Estimates, from a fitted model

ML-estimated bulk modulus B [GPa]:
EuCrSb$_3$: 53
SmZnO$_3$: 158
GdSiBi: 67
CeC: 88
Sr(BrO)$_2$: 32.5
PH$_4$As$_4$O$_6$Br: 20.4
CrS$_{12}$: 11.4
CdNiAsF: 83
Mg0.2Mn0.8Cr2O4: 198
Cu$_{2.59}$Si$_{0.41}$O$_4$ [Fd$\bar{3}$m, cubic]: 153
Zn$_2$Os$_2$O$_7$: 194
TmCoS3: 83
RbEu(FeSb)4: 41.5
Fe$_5$Ge$_2$: 139
RbRhGe3: 53
Fe$_2$O$_2$(WO$_3$): 138
CuRuO$_3$ [Pm$\bar{3}$m, cubic]: 214
VGa: 145
Y$_2$InPt$_2$: 103
Cs0.83Fe1.67Ga0.05Se2: 21.5
Cr$_5$CuNi$_2$O$_{12}$: 179
C$_2$VO$_5$: 42.6
Re$_8$SnMo$_6$: 300
YCS$_3$: 48.6
Cd$_{1.2}$Hg$_{4.8}$N$_{5.4}$: 67
ReBe$_3$: 194
Gd$_{0.98}$Ga$_{0.02}$F$_{2.9}$: 94
MoC: 351
PbFe$_2$Si$_2$O$_8$: 89
Ca6Sm6Ge3Au2O24: 122
InSiRu$_3$: 212
InB$_3$N$_4$: 207